ML estimates for real and hypothetical materials (not first-principles results):

ML-DFT-r2SCAN run on Al2Fe3Co(30-31) surface [P6_3/mmc, hexagonal] finished: γ_surf = 2.2 J m-2
ML-DFT-r2SCAN run on Yb3GeTe [Pm-3m] finished: bulk modulus = 48 GPa
ML-HSE06 with spin–orbit coupling run on junction between InxAl1−xN (x = 0.25) and ZnO, coherently strained to (10−10)-oriented GaN (remark: this method failed a lab check) finished: CBM of ZnO relative to In0.25Al0.75N = -0.4 eV
ML-DFT-r2SCAN run on GaNi2Pd8 [C2/m, monoclinic] finished: ω_p = 3.9 eV